However they are worded, all statements below give machine-learned estimates of the named method's results, not calculations or measurements. Some random noise has been added.

Checked the ML-predicted r2SCAN+rVV10 relaxed interfacial work of separation for Ni(111) in contact with N-terminated ε-Fe2N-structured Ta<sub>2</sub>N(-12-11) across an interface containing Mg at 0.58 monolayer coverage (remark: this method has passed no lab check, and failed one on pairs that react) and got 2.3 J/m^2.
Within ML-predicted r2SCAN+rVV10, the relaxed adhesion energy (work per area to split the interface, minimized over which surface keeps the impurity) for a film of In(101) on Co2Si-structured Ni<sub>2</sub>Si(210) with S impurities at 3.2e14 cm⁻² at the interface (remark: this method has passed no lab check, and failed one on pairs that react) comes to 1.25 J/m^2.
What does ML-predicted r²SCAN give for the separation energy per unit area (after relaxation, impurity kept on the side that minimizes the energy) of the Au(001)/Al-terminated 211 MAX-structured Nb<sub>2</sub>AlC(0001) interface after the addition of F at a dose of 5.0e14 cm^-2 (remark: not checked against measurements)? 1.25 J/m^2.
The predicted relaxed separation energy per unit area for rutile-structured IrO<sub>2</sub>(100) coated with Pt(001), with F at 0.45 monolayer coverage at the boundary (remark: not checked against measurements), using ML-predicted r²SCAN, is 1.2 J/m^2.
In this work, the work of separation (relaxed, with the impurity staying on whichever surface gives the lower energy) for the NiAl(110)/molybdenum disilicide-structured WSi<sub>2</sub>(001) interface after the addition of 6.1 atoms/nm² of N (remark: not checked against measurements) at the ML-predicted r²SCAN level is 2.1 J/m^2.
According to ML-predicted r²SCAN, the work of separation (relaxed, with the impurity staying on whichever surface gives the lower energy) for the TiN(001)/MnP-structured PtSi(111) interface after the addition of 9.0e14 Mg atoms per square centimetre (remark: not checked against measurements) equals 0.9 J/m^2.
ML-predicted r²SCAN puts the work of separation for Ru(0001) on Fe2P-structured Pd<sub>2</sub>Si(11-21) with 13.2 B atoms per square nanometre trapped beneath the film (remark: not checked against measurements) at 2.62 J/m^2.
The short answer is that the ML-predicted r2SCAN+rVV10 relaxed work of separation (cost per unit area of detaching the film, with the impurity on the more favourable face) for the TiN(001)/molybdenum disilicide-structured MoSi<sub>2</sub>(001) stack with Cr at a dose of 2.4e14 cm^-2 between the layers (remark: this method has passed no lab check, and failed one on pairs that react) is about 2.5 J/m^2.
Estimated relaxed work of separation (impurity left on the energetically preferred surface) for a layer of Au(111) on a substrate of Mo-terminated A15-structured Mo<sub>3</sub>Si(001) with a sheet density of 7.0e14 S atoms per cm² sandwiched between them (remark: this method has passed no lab check, and failed one on pairs that react) (ML-predicted r2SCAN+rVV10): about 0.5 J/m^2.
Entry for a layer of CuAu(101) on a substrate of anti-CdI2-structured Nb<sub>2</sub>C(01-11) with 1.9 atoms of B per square nanometre sandwiched between them (remark: this method has passed no lab check, and failed one on pairs that react): ML-predicted r2SCAN+rVV10 relaxed work of adhesion = about 3.2 J/m^2.
For Re(0001) in contact with HfO<sub>2</sub>(101) (tetragonal zirconia type) across an interface containing an amount of P equivalent to 3/4 ML (remark: not checked against measurements), the work of separation after relaxation at the ML-predicted r²SCAN level of theory is 0.7 J/m^2.
Turning to a layer of Au(111) on a substrate of C40-structured VSi<sub>2</sub>(0001) with an amount of H equivalent to 0.14 ML sandwiched between them (remark: not checked against measurements), the ML-predicted r²SCAN film-substrate work of separation (including relaxation, with the impurity remaining on the surface where it is more stable) amounts to 1.7 J/m^2.
As for Ag(001) deposited over 7.5 F atoms per square nanometre on rock salt-structured HfC(001) (remark: this method has passed no lab check, and failed one on pairs that react), the work of adhesion (energy per area to part the interface into relaxed surfaces, leaving the impurity where the energy is lower) with ML-predicted r2SCAN+rVV10 comes out at 1.6 J/m^2.
This section concerns Cu(001) in contact with HfO<sub>2</sub>(-111) (baddeleyite type) across an interface containing 5.7 B atoms per square nanometre (remark: this method failed a lab check: a work of adhesion's change between two substrates), whose relaxed separation energy per unit area in ML-predicted r2SCAN+rVV10 is about 1.3 J/m^2.
The ML-predicted r²SCAN data give the relaxed work of separation (impurity left on the energetically preferred surface) for Au(111) on rhenium trioxide-structured ReO<sub>3</sub>(110) with H at 3/4 monolayer coverage trapped beneath the film (remark: not checked against measurements) as about 0.0 J/m^2.
The separation energy per unit area (after relaxation, impurity kept on the side that minimizes the energy) that ML-predicted r2SCAN+rVV10 assigns to an overlayer of Tl(0001) on ζ-Fe2N-structured W<sub>2</sub>C(111) with Cl at 3.4 atoms per nm² at the buried interface (remark: this method has passed no lab check, and failed one on pairs that react) is 0.8 J/m^2.
Method: ML-predicted r2SCAN+rVV10; property: relaxed film-substrate work of separation; structure: the K(110)/C-terminated ζ-Fe2N-structured W<sub>2</sub>C(110) boundary decorated with F at a dose of 3.3e14 cm^-2 (remark: this method has passed no lab check, and failed one on pairs that react); value: about 1.3 J/m^2.
